## Pt (111)/LaInO3 (010)
ML-r2SCAN+rVV10 results
remark: this method failed a lab check
interface separation energy: 2.0 J m-2

## Ti (0001)/N-terminated Ti3AlN (001)
ML-r2SCAN+rVV10 results
remark: this method failed a lab check
interface separation energy: 3.7 J m-2

## Sr (111)/ZnF2 (110)
ML-r2SCAN+rVV10 results
remark: this method failed a lab check
interface separation energy: 1.9 J m-2

## Pb(111) on TiC(110) (rock salt structure)
ML-r2SCAN+rVV10 results
remark: this method failed a lab check
interface separation energy: 2.1 J m-2

## Sr (001)/ZnO (11−20)
ML-r2SCAN+rVV10 results
remark: this method failed a lab check
interface separation energy: 1.6 J m-2

## Cd (0001)/NbSi2 (11−21)
ML-r2SCAN+rVV10 results
remark: this method failed a lab check
interface separation energy: 1.6 J m-2

## CuAu (101)/LaOBr (001)
ML-r2SCAN+rVV10 results
remark: this method failed a lab check
interface separation energy: 0.4 J m-2

## Pd (111)/N-terminated tungsten carbide-structured TaN (0001)
ML-r2SCAN+rVV10 results
remark: this method failed a lab check
interface separation energy: 2.8 J m-2

## Ni (001)/LaAlO3 (10−10)
ML-r2SCAN+rVV10 results
remark: this method failed a lab check
interface separation energy: 1.5 J m-2

## Cu (001)/Re-terminated ReB2 (0001)
ML-r2SCAN+rVV10 results
remark: this method failed a lab check
interface separation energy: 4.1 J m-2

## Cr (110)/PdCoO2 (01−11)
ML-r2SCAN+rVV10 results
remark: this method failed a lab check
interface separation energy: 3.6 J m-2

## Cu(111) on Y2SiO5(−111) (X2 oxyorthosilicate structure)
ML-r2SCAN+rVV10 results
remark: this method failed a lab check
interface separation energy: 1.0 J m-2

## Y (0001)/tetragonal zirconia-structured ZrO2 (101)
ML-r2SCAN+rVV10 results
remark: this method failed a lab check
interface separation energy: 2.1 J m-2

## Ca(001) on La2O3(0001) (A-type sesquioxide structure)
ML-r2SCAN+rVV10 results
remark: this method failed a lab check
interface separation energy: 0.8 J m-2

## Pb (111)/Pt2Si (100)
ML-r2SCAN+rVV10 results
remark: this method failed a lab check
interface separation energy: 1.8 J m-2

## Na (110)/ZrC (110)
ML-r2SCAN+rVV10 results
remark: this method failed a lab check
interface separation energy: 1.5 J m-2

## Os (0001)/LiGaO2 (100)
ML-r2SCAN+rVV10 results
remark: this method failed a lab check
interface separation energy: 2.2 J m-2

## Na (110)/IrO2 (110)
ML-r2SCAN+rVV10 results
remark: this method failed a lab check
interface separation energy: 2.5 J m-2

## Os (0001)/Ta2O5 (111)
ML-r2SCAN+rVV10 results
remark: this method failed a lab check
interface separation energy: 1.4 J m-2

## Ru (0001)/ZrO2-terminated BaZrO3 (001)
ML-r2SCAN+rVV10 results
remark: this method failed a lab check
interface separation energy: 1.4 J m-2

## Cr(110) on ZrC(110) (rock salt structure)
ML-r2SCAN+rVV10 results
remark: this method failed a lab check
interface separation energy: 4.4 J m-2

## Sn (100)/NaTaO3 (001)
ML-r2SCAN+rVV10 results
remark: this method failed a lab check
interface separation energy: 0.5 J m-2

## Cd (0001)/TiAl-terminated Ti3AlN (111)
ML-r2SCAN+rVV10 results
remark: this method failed a lab check
interface separation energy: 2.4 J m-2

## Cu (001)/Sc2O3 (110)
ML-r2SCAN+rVV10 results
remark: this method failed a lab check
interface separation energy: 1.1 J m-2

## Pb(001) on BaF2(110) (fluorite structure)
ML-r2SCAN+rVV10 results
remark: this method failed a lab check
interface separation energy: 0.2 J m-2

## Ir (001)/Ta-terminated Ta2AlC (0001)
ML-r2SCAN+rVV10 results
remark: this method failed a lab check
interface separation energy: 6.6 J m-2

## Ru(0001) on Ta3N5(011) (pseudobrookite structure)
ML-r2SCAN+rVV10 results
remark: this method failed a lab check
interface separation energy: 2.2 J m-2

## Cu(111) on Mo2N(101) (anti-anatase structure)
ML-r2SCAN+rVV10 results
remark: this method failed a lab check
interface separation energy: 2.9 J m-2

## Nb (110)/Y2Si2O7 (110)
ML-r2SCAN+rVV10 results
remark: this method failed a lab check
interface separation energy: 1.4 J m-2

## CuPd (110)/Ni2Si (100)
ML-r2SCAN+rVV10 results
remark: this method failed a lab check
interface separation energy: 3.5 J m-2

## Sn (100)/GaPO4 (01−12)
ML-r2SCAN+rVV10 results
remark: this method failed a lab check
interface separation energy: 0.5 J m-2

## NiAl (110)/Y-terminated YB2 (11−21)
ML-r2SCAN+rVV10 results
remark: this method failed a lab check
interface separation energy: 2.3 J m-2